These calculated values have been blurred a little, so none is exact

compound  symmetry  system  theory  remark  result
monoclinic HfO2  -  Lu_Hf–Ba_Hf complex  approximate hybrid DFT (HSE06)  the host may rearrange around Ba_Hf–Lu_Hf(0); the host may rearrange around Ba_Hf(0)  binding energy (neutral defects, positive means attraction) 0.76 eV
h-BN  -  V_N–C_B complex  approximate hybrid DFT (HSE06)  C_B–v_N can rearrange into a lower defect  binding energy (C_B^{1-} + V_N^{1-} ⇌ (C_B–V_N)^{2-}, positive means attraction) 3.93 eV
α-Al2O3  R-3c  Cl on O's site next to La on Al's site  approximate hybrid DFT (HSE06)  -  binding energy (Cl_O^{1+} + La_Al^{0} ⇌ (Cl_O–La_Al)^{1+}, positive means attraction) 0.4 eV
3C-SiC  F-43m  C on Si's site next to a vacancy of Si  approximate hybrid DFT (HSE06)  C_Si–v_Si can rearrange into a lower defect; v_Si can rearrange into a lower defect  binding energy (EF at midgap, positive means attraction) 0.74 eV
zinc-blende CdTe  F-43m  Na_Cd–In_Cd complex  approximate hybrid DFT (HSE06)  -  binding energy (In_Cd^{1+} + Na_Cd^{1-} ⇌ (In_Cd–Na_Cd)^{0}, positive means attraction) 0.42 eV